{"formula": "Ir", "sg": "Fm-3m, No. 225", "case": "isolated Ti solute atom", "xc": "ML-r²SCAN", "enthalpy of solution from the pure element [eV]": -2.86}
{"formula": "Tl", "sg": "Im-3m, No. 229", "case": "isolated Mg solute atom", "xc": "ML-r²SCAN", "enthalpy of solution from the pure element [eV]": 0.03}
{"formula": "Bi", "sg": "C2/m, No. 12", "case": "isolated Cu solute atom", "xc": "ML-r2SCAN+rVV10", "enthalpy of solution from the pure element [eV]": 1.14}
{"formula": "Re", "sg": "P63/mmc, No. 194", "case": "isolated Ag solute atom", "xc": "ML-r²SCAN", "enthalpy of solution from the pure element [eV]": 1.84}
{"formula": "Sn", "sg": "I41/amd", "case": "dilute Ba solute", "xc": "ML-r²SCAN", "enthalpy of solution from the pure element [eV]": -1.16}
{"formula": "Ag", "case": "isolated Ga solute atom", "xc": "ML-r²SCAN", "enthalpy of solution from the pure element [eV]": -0.03}
{"formula": "Pd", "case": "isolated Cr solute atom", "xc": "ML-r²SCAN", "enthalpy of solution from the pure element [eV]": -0.69}